Machine-learning estimates for materials that may not exist.

formula, theory, remark, n-type barrier height [eV]
Ni(110)/ML GaTe, ML-r2SCAN+rVV10 with HSE06 band edges, this method failed a lab check, 0.7
monolayer BiOBr on Y(10-10), ML-r2SCAN+rVV10 with HSE06 band edges, this method failed a lab check, -0.6
monolayer ZrNCl on HfSiS, ML-r2SCAN+rVV10 with HSE06 band edges, this method failed a lab check, 0.3
Bi(0001)/ML Sb2Te3, ML-r2SCAN+rVV10 with HSE06 band edges, this method failed a lab check, -0.2